# ML estimates for possibly hypothetical materials (not simulated directly)

Al vacancy in MgAlZnSbN4 (space group Cmm2) was studied in ML-HSE06 hybrid DFT (remark: further charges may be stable), where its acceptor level (-/0) above E_v equals 1.9 eV.

trigonal HgB7As9 (space group P3, No. 143) (temperature: 300) was studied in ML-r2SCAN meta-GGA, where its direction-averaged phonon thermal conductivity of the isotopically pure crystal at 300 K from the Boltzmann transport equation with r2SCAN equals 15 W/m-K.

the InGaAs (In content 81.25%)/zinc selenide heterojunction on a (110) Ge substrate was studied in ML-HSE06+SOC (remark: this method failed a lab check), where its ΔE_v (In0.8125Ga0.1875As relative to ZnSe) equals 1.3 eV.

Within ML-r2SCAN+rVV10, a-Zn0.43Ge0.26W0.25Ga0.06O1.79 (remark: a learned potential made the glass) is found to have a modulus of elasticity of 60 GPa.

Fm-3m LiBr(110) on F-43m AlSb(110) was studied in ML-r2SCAN+rVV10 with HSE06 band edges, where its ΔE_v (LiBr relative to AlSb) equals -3.5 eV.

amorphous Ti41Si31Hf28 oxide was studied in ML-r2SCAN with HSE06's shift (remark: a learned potential made the glass; this method failed a lab check), where its predicted Tauc optical gap equals 4.4 eV.

A C_P center in orthorhombic P (space group Cmce, No. 64) was studied in ML-r2SCAN+rVV10 with HSE06 band edges (remark: further charges may be stable), where its acceptor level (-/0) above E_v equals 0.0 eV.

1L bismuth oxyiodide supported on arsenic(0001) was studied in ML-r2SCAN+rVV10 with HSE06 band edges (remark: this method failed a lab check), where its Φ_Bn equals -0.2 eV.

Vacancy-mediated Co self-diffusion in orthorhombic Fe2CoS3 (space group Pmmn, No. 59) (ion charge: 2, path: the easiest) was studied in ML-HSE06 on a learned potential's paths, where its E_m equals 1.3 eV.

tetragonal Ga2Ni9Nb (001) (space group P4/mmm, No. 123) was studied in ML-BEEF-vdW, on RPBE's structures, where its ΔE_ads of N* (DFT, BEEF-vdW) equals -0.6 eV.

tetragonal TiHf4Ge5 (space group I4/m, No. 87) was studied in ML-r2SCAN meta-GGA (remark: without LO-TO splitting), where its highest Γ-point phonon frequency equals 248 cm⁻¹.

Sc2MoRu5B2 (space group P4/mbm) was studied in ML-r2SCAN meta-GGA, where its intrinsic resistivity at 300 K equals 44 μΩ·cm.

amorphous Si89La7Sc4 oxide was studied in an ML model of a learned potential, where its specific mass equals 2.5 g/cm3.

Within ML-r2SCAN+rVV10, I4/mmm In(001) on P21/c Ba3As14(010) (remark: this method failed a lab check) is found to have a work of separation per unit area of 0.5 J/m2.

Within ML-r2SCAN meta-GGA, orthorhombic Ir3Ni3Nb2 (space group Pmmm, No. 47) is found to have a formation energy per atom of -0.5 eV per atom.

InAs0.9375Sb0.0625/AlSb on InP(001) was studied in ML-HSE06+SOC (remark: this method failed a lab check), where its ΔE_v (InAs0.9375Sb0.0625 relative to AlSb) equals -0.2 eV.